Estimates for ideal, clean interfaces

monoclinic Nb₆C₅(111̄)/monoclinic La₂Si₂O₇(001) by estimated r2SCAN+rVV10 (remark: this method failed a lab check: work of separation) -> work per unit area to separate the interface into two free surfaces 1.5 J m-2
Pm-3m TiIr3(111) on I4122 CdAs2(100) by estimated r2SCAN+rVV10 (remark: this method failed a lab check: work of separation) -> work per unit area to separate the interface into two free surfaces 2.2 J m-2
trigonal Ag₂BaS₂(101̄1)/triclinic HfZrO₄(101) [baddeleyite (-101)] by estimated r2SCAN+rVV10 -> work per unit area to separate the interface into two free surfaces 0.9 J m-2
cubic LaPd₃(110)/tetragonal ZnSnAs₂(110) by estimated r2SCAN+rVV10 (remark: this method failed a lab check: work of separation) -> work per unit area to separate the interface into two free surfaces 2.2 J m-2
tetragonal Ta₂Ni(110)/orthorhombic HfSi₂(010) by estimated r2SCAN+rVV10 -> work per unit area to separate the interface into two free surfaces 5 J m-2
hexagonal Hf₅Ge₃(101̄0)/C15 PrPt₂(110) by estimated r2SCAN+rVV10 -> work per unit area to separate the interface into two free surfaces 4.3 J m-2
film of Cd(0001) on WO₂(111) by estimated r2SCAN+rVV10 (remark: this method has passed no lab check, and failed one on pairs that react) -> reversible work per unit area to separate the interface into two free surfaces 1 J m-2
rhombohedral Bi(0001)/rhombohedral KErS₂(0001) by estimated r2SCAN+rVV10 (remark: this method failed a lab check: work of separation) -> work per unit area to separate the interface into two free surfaces 0.2 J m-2
cubic ZrIr₃(100)/cubic AgBr(100) by estimated r2SCAN+rVV10 (remark: this method failed a lab check: work of separation) -> work per unit area to separate the interface into two free surfaces 1.8 J m-2
hexagonal Zr₅Si₃(101̄0)/cubic ScNiBi(110) by estimated r2SCAN+rVV10 (remark: this method failed a lab check: work of separation) -> work per unit area to separate the interface into two free surfaces 2.7 J m-2
cubic SrN₂O₆(100)/tetragonal Sr₂TiO₄(001) by estimated r2SCAN+rVV10 -> work per unit area to separate the interface into two free surfaces 0.4 J m-2
cubic SrPd₂(111)/monoclinic Nb₂O₅(100) by estimated r2SCAN+rVV10 (remark: this method failed a lab check: work of separation) -> work per unit area to separate the interface into two free surfaces 1.5 J m-2